ML-r2SCAN+rVV10 predicts that a bilayer of MgPTe3 (remark: this method failed a lab check) has an ideal work of separation of 0.247 J/m^2.

an ML model of the study of adsorption in HSE06+D4 (starting from r2SCAN+rVV10's structures) predicts that the (133) surface of CaTa2O6 (space group P-31m) has a ΔE_ads of H (HSE06-D4) of 1.09 eV.

ML-r²SCAN gives a dilute Sb solute in Ir (space group Fm-3m, no. 225) a solution energy E_sol (elemental solute reference) of 1.31 eV.

ML-r²SCAN gives the CaBiO2Cl(100) surface (space group P21/m, no. 11) (from the bulk band edges) a VBM depth below vacuum of 6.70 eV.

ML-r2SCAN+rVV10 with HSE06 band edges gives monolayer MoTe2 on HfN(100) (remark: this method failed a lab check) an n-type Schottky barrier of 0.50 eV.

ML-r²SCAN gives a-Al2O3 with a crystalline AlTc overlayer (remark: a learned potential made the glass) an ideal work of separation with unrelaxed surfaces of 2.06 J/m^2.

ML-HSE06 predicts that the (001) surface of NbCl2F2 (space group P-1) (from the bulk band edges) has a VBM depth below vacuum of 7.50 eV.

ML-r²SCAN gives PbMgHgF6 (space group P-31c, no. 163) (remark: without LO-TO splitting) a highest phonon wavenumber at q = 0 (without LO–TO splitting) of 463 cm⁻¹.

ML-r2SCAN+rVV10 gives Cs2PbSe2 (space group P21/c, no. 14) a G of 5.5 GPa.

ML-r2SCAN+rVV10 with HSE06 band edges predicts that I41/amd Mo2N (001) on P4/nmm BaHBr (001) (remark: this method failed a lab check) has an n-type Schottky barrier of 1.03 eV.

ML-r2SCAN+rVV10 gives a-Ta43Ge35Se22 (at.%) (remark: a learned potential made the glass) an E_form of -0.25 eV per atom.

ML-r2SCAN+U predicts that Y4CuV3O12 (space group P-1, no. 2) has a formation energy per atom of -3.13 eV per atom.

ML-r²SCAN gives IrAg2Pt2 (space group P21/m, no. 11) an incompressibility of 197 GPa.

ML-r2SCAN+rVV10 gives In2GeCl6 (space group P-1) an effective mass of electrons of 0.90 m0.

ML-r2SCAN+rVV10 predicts that a dilute Te solute in Sb (space group R-3m, no. 166) has a solution energy E_sol (elemental solute reference) of -0.04 eV.

ML-r²SCAN gives the (001) surface of LaThCN (space group P4/nmm) a WF of 2.01 eV.

ML-r2SCAN+rVV10 gives the ZrNi4Ge2(110) surface (space group P42/mnm, no. 136) a γ_surf of 2.22 J/m^2.

ML-HSE06 with spin–orbit coupling gives SiGe (46.875% Ge)/SiGe (25% Ge), strained to AlAs0.25P0.75 (110) (remark: this method failed a lab check) a conduction band discontinuity ΔE_c (positive if higher in Si0.75Ge0.25) of -0.12 eV.

ML-r2SCAN+rVV10 with HSE06 band edges gives a F-for-S substitution in BiInTeS2 (space group P21/m, no. 11) (remark: further charges may be stable) a (0/+1) charge transition level above the VBM of 1.52 eV.

ML-HSE06 with spin–orbit coupling gives In0.0625Al0.125Ga0.8125As0.75P0.25/AlGaP (18.75% Al), strained to InP (001) (remark: this method failed a lab check) a conduction band discontinuity ΔE_c (positive if higher in Al0.1875Ga0.8125P) of -0.02 eV.

ML-HSE06 predicts that Ba6EuLu2As3O18 (space group P21/c, no. 14) has an estimated bandgap energy of 3.42 eV.

ML-r²SCAN gives amorphous Al73B11Y9Sb7 oxide (remark: a learned potential made the glass) a static k value of 9.4.

ML-r²SCAN gives the (100) surface of IrInO3 (space group Pnma) a γ_surf of 1.46 J/m^2.

ML-r2SCAN+rVV10 gives Pb(111) on N-ended MoN(11−20) (δ-MoN structure) (remark: this method failed a lab check) a work of separation W_sep of 0.64 J/m^2.